Estimates, from a fitted model

Each compound, then its ML-estimated energy of formation [eV/atom]
Ca4SmGe2ClO9, -2.99
MgO7S2, -1.92
BiO0.8Te0.2Br, -1.03
Rb2B2Te7, -0.34
Zr2Zn11N10, -0.50
Cr(NO2)3, -0.60
YCoB2AsO8, -2.48
Mn4ZrO6, -2.47
PrFeS3, -1.51
Zn6Te5Cl2, -0.72
HfZn3Te3S3O20, -1.72
scandium monoxide, -3.18
Ni2WSi, -0.34
Al2Ag2PdS6, -0.74
PtB12, -0.09
RbCs2GdCl6, -2.46
HfAu2, -0.60
Pb1.3Sn1.7O4, -1.57
Sn0.7478Ge0.2492Se, -0.42
YPd, -0.86
CoOF, -1.60
Ti3Hg2S8, -1.07
HfGe0.7736Bi0.1934, -0.72
bismuth selenochloride, -0.67